Estimated by a model fitted to DFT

Within ML-predicted HSE06, a complex of an Al atom occupying a C site and a H atom at an interstitial site in 3C-SiC is found to have a binding energy associated with Al_C(+1) + H_i(+1) → Al_C–H_i(+2) of 0.6 eV. An Y_Hf substitution beside indium replacing a zirconium atom in HfZrO4 [Pc] (an ordered alloy) was studied in ML-HSE06 (remark: shallow levels aren't counted), where its E(+1/0) − E_VBM equals 0.51 eV.